Surrogate-model predictions

{"compound": "film of orthorhombic CaAg(010) on orthorhombic PtSi(100)", "method": "ML-r2SCAN+rVV10", "separation work [J/m2]": 2.5}
{"compound": "film of hexagonal MgB2(10-11) on cubic GaN(100)", "method": "ML-r2SCAN+rVV10", "remark": "this method failed a lab check: work of separation", "separation work [J/m2]": 4}